- Co4Al3Ge (Pmmm): ML-DFT (r2SCAN) cohesion energy 4.61 eV/atom
- AsPd6Sn (P4/mmm): ML-DFT (r2SCAN) cohesion energy 4.18 eV/atom
- Mn2Ga10Sn (Fmmm): ML-DFT (r2SCAN) cohesion energy 2.88 eV/atom
- V2W3 (P-43m): ML-DFT (r2SCAN) cohesion energy 6.75 eV/atom
- Mg4Se3S (P-43m): ML-r²SCAN+rVV10 cohesion energy 3.80 eV/atom
- Ir6In (P3m1): ML-DFT (r2SCAN) cohesion energy 6.43 eV/atom
- Ta2Ni (I4/mcm): ML-r²SCAN+rVV10 cohesion energy 7.34 eV/atom
- ordered GeTe0.25S0.75 (R3m): ML-r²SCAN+rVV10 cohesion energy 3.60 eV/atom
- Rb2CaZnH6 (P-1): ML-DFT (r2SCAN) cohesion energy 2.19 eV/atom
- YPd3Sn8 (R-3): ML-DFT (r2SCAN) cohesion energy 3.85 eV/atom
- YBiF6 (Pna21): ML-DFT (r2SCAN) cohesion energy 5.01 eV/atom
- LaAuF6 (C2/m): ML-r²SCAN+rVV10 cohesion energy 4.48 eV/atom
- CaAl2SnN4 (Pmn21): ML-DFT (r2SCAN) cohesion energy 4.98 eV/atom
- LiAlCr4S8 (I4mm): ML-r²SCAN+rVV10 cohesion energy 4.40 eV/atom
- SiW2S6 (P-1): ML-r²SCAN+rVV10 cohesion energy 5.19 eV/atom
- GeSnWSe6 (P2): ML-r²SCAN+rVV10 cohesion energy 3.95 eV/atom
- Ba2Sc3NbAl2S12 (C2): ML-DFT (r2SCAN) cohesion energy 5.07 eV/atom
- CN (Fm-3m): ML-DFT (r2SCAN) cohesion energy 5.55 eV/atom
- Y4Te2AsSe2 (Pmmm): ML-DFT (r2SCAN) cohesion energy 5.10 eV/atom
- Sr3Pd4 (Immm): ML-DFT (r2SCAN) cohesion energy 3.67 eV/atom
- Na16SnSi7Se8S16 (Cm): ML-r²SCAN+rVV10 cohesion energy 3.75 eV/atom
- Ti2NNi9 (P4/mmm): ML-DFT (r2SCAN) cohesion energy 5.02 eV/atom
- Cs9Na4Gd3Ag2P8 (Ibam): ML-r²SCAN+rVV10 cohesion energy 2.99 eV/atom
- SrGaF5 (P21/c): ML-DFT (r2SCAN) cohesion energy 4.80 eV/atom
- K4Na14Sr6Mg3O18 (R-3): ML-r²SCAN+rVV10 cohesion energy 3.95 eV/atom
- MoOs14Ga (P4/mmm): ML-DFT (r2SCAN) cohesion energy 7.42 eV/atom
- BaV3Fe5As2Pd2 (R-3m): ML-DFT (r2SCAN) cohesion energy 4.33 eV/atom
- Dy2ZrN3 (P-3m1): ML-DFT (r2SCAN) cohesion energy 6.76 eV/atom
- ordered Cd0.5Zn0.5S (P-4m2): ML-r²SCAN+rVV10 cohesion energy 3.12 eV/atom
- Y2Ni6Ge4PdRh9 (Fmm2): ML-DFT (r2SCAN) cohesion energy 5.20 eV/atom
- AgGaTe2 (R3m): ML-r²SCAN+rVV10 cohesion energy 2.97 eV/atom
- SrAlGe5Te2N7 (P1): ML-DFT (r2SCAN) cohesion energy 4.35 eV/atom